Estimates for ideal, clean interfaces

1. film of orthorhombic Nb<sub>5</sub>B<sub>6</sub>(010) on cubic SrTe(100): ML-estimated r2SCAN+rVV10 (remark: this method failed a lab check: work of separation) work of separation 1.36 J m⁻²
2. Cu3Au(111) on VB(111) (CrB structure): ML-estimated r2SCAN+rVV10 (remark: this method has passed no lab check, and failed one on pairs that react) work of separation 3.27 J m⁻²
3. film of hexagonal ZrB<sub>2</sub>(10-11) on CsCl-type ThTe(111): ML-estimated r2SCAN+rVV10 work of separation 2.35 J m⁻²
4. P4/nmm ZrSiSe(001) on I-42d SiO2(001): ML-estimated r2SCAN+rVV10 (remark: this method failed a lab check: work of separation) work of separation 0.86 J m⁻²
5. film of trigonal Sc<sub>2</sub>C(01-11) on B<sub>27</sub>-TiB(210): ML-estimated r2SCAN+rVV10 work of separation 3.1 J m⁻²
6. Pmmn CuTe(001) on R-3m SrCN2(11-20): ML-estimated r2SCAN+rVV10 (remark: this method failed a lab check: work of separation) work of separation 0.33 J m⁻²
7. film of tetragonal TaO<sub>2</sub>(110) on hexagonal Be(10-10): ML-estimated r2SCAN+rVV10 work of separation 1.7 J m⁻²
8. film of rhombohedral Bi(0001) on cubic KZnF<sub>3</sub>(100): ML-estimated r2SCAN+rVV10 (remark: this method failed a lab check: work of separation) work of separation 0.4 J m⁻²
9. film of tetragonal MoO<sub>2</sub>(100) on orthorhombic Rb<sub>2</sub>PtS<sub>2</sub>(011): ML-estimated r2SCAN+rVV10 (remark: this method failed a lab check: work of separation) work of separation 0.58 J m⁻²
10. film of β′-TaRu(111) on tetragonal TiGa<sub>3</sub>(001): ML-estimated r2SCAN+rVV10 work of separation 4.01 J m⁻²
11. film of cubic CoSi<sub>2</sub>(110) on cubic Si(110): ML-estimated r2SCAN+rVV10 (remark: this method failed a lab check: work of separation) work of separation 3.15 J m⁻²
12. film of cubic ScAl<sub>3</sub>(100) on rock-salt GdSb(100): ML-estimated r2SCAN+rVV10 work of separation 1.51 J m⁻²
13. film of 413 MAX phase AlTi<sub>4</sub>N<sub>3</sub>(0001) on rhombohedral KErS<sub>2</sub>(0001): ML-estimated r2SCAN+rVV10 (remark: this method failed a lab check: work of separation) work of separation 0.44 J m⁻²
14. Pm-3m RuAl(111) on P-3m1 SiTe2(0001): ML-estimated r2SCAN+rVV10 work of separation 2.87 J m⁻²
15. film of cubic SrPd<sub>2</sub>(111) on face-centered cubic Ag(110): ML-estimated r2SCAN+rVV10 work of separation 1.8 J m⁻²
16. film of monoclinic La<sub>2</sub>Si<sub>2</sub>O<sub>7</sub>(001) on grossite CaAl<sub>4</sub>O<sub>7</sub>(100): ML-estimated r2SCAN+rVV10 work of separation 1.86 J m⁻²
17. Fm-3m Cu(110) on I41/a SrMoO4(112): ML-estimated r2SCAN+rVV10 (remark: this method failed a lab check: work of separation) work of separation 0.86 J m⁻²
18. Fm-3m CoSi2(111) on P-1 Bi4O7(010): ML-estimated r2SCAN+rVV10 (remark: this method failed a lab check: work of separation) work of separation 1.86 J m⁻²
19. Pm-3m TiTc(100) on R-3m Y2C(0001): ML-estimated r2SCAN+rVV10 work of separation 3.21 J m⁻²
20. Pm-3m TiIr3(110) on I4/mcm Ir3Si(110): ML-estimated r2SCAN+rVV10 work of separation 5.25 J m⁻²
21. film of monoclinic MoO<sub>2</sub>(100) on tetragonal LaCuOSe(100): ML-estimated r2SCAN+rVV10 (remark: this method failed a lab check: work of separation) work of separation 1.08 J m⁻²
22. film of B2 ErMg(110) on fcc Pt(110): ML-estimated r2SCAN+rVV10 work of separation 5.1 J m⁻²
23. cubic perovskite-structured KTaO<sub>3</sub>(110) covered by CuAu(101): ML-estimated r2SCAN+rVV10 (remark: this method failed a lab check: a work of adhesion's change between two substrates) work of separation 0.72 J m⁻²
24. film of monoclinic Ir<sub>4</sub>Si<sub>5</sub>(001) on α-Ta(111): ML-estimated r2SCAN+rVV10 work of separation 4.59 J m⁻²